Surrogate-model predictions for known or invented materials

* CrZrS2 in R-3m, (20-25) surface: ML-r2SCAN+rVV10 surface energy per unit area 0.94 J m-2
* CsScSiS4 in P21/m: ML-r2SCAN+rVV10 average electron effective mass 1.45 m₀
* Ca5 Hf3 in Pnma: ML-HSE predicted bandgap 0.00 eV
* Sb(0001) on Hf-ended SrHfO3(010) (orthorhombic perovskite structure): ML-r2SCAN+rVV10 (remark: this method failed a lab check) work of separation W_sep 0.43 J m-2
* 62ZnO-12.9Ga₂O₃-21.1SnO₂-4.1In₂O₃ glass (mol%): ML-r2SCAN+rVV10 (remark: a learned potential made the glass) modulus of elasticity 107 GPa
* Y3Ni6Ga2 in Im-3m, (310) surface: ML-r²SCAN surface energy per unit area 1.59 J m-2
* CaSnO3/SrSnO3 on SrSnO3(001): an ML model of a dielectric-dependent hybrid+SOC (remark: this method failed a lab check) conduction band offset Ec(SrSnO₃) − Ec(CaSnO₃) -0.26 eV
* a-Al₀.₅Si₀.₅O₁.₀₇N₀.₄₆/Si₃Ge heterojunction: ML-r2SCAN with hybrid band edges (remark: a learned potential made the glass; this method failed a lab check) conduction band offset (CBO, barrier for electrons) 2.16 eV
* Ge₁₅Sb₁₉Te₄₈Se₁₈ glass: ML-r2SCAN+rVV10 (remark: a learned potential made the glass) modulus of elasticity 19.5 GPa
* Cd3Si on amorphous SiO2: ML-r²SCAN (remark: a learned potential made the glass; this method failed a lab check) eWF 3.93 eV
* Ag6Ga7 in I4/mmm, (310) surface: ML-r²SCAN work function Φ 4.29 eV
* Mg2 O7 S2 in P1̄: ML-HSE06 with spin-orbit coupling predicted bandgap 6.69 eV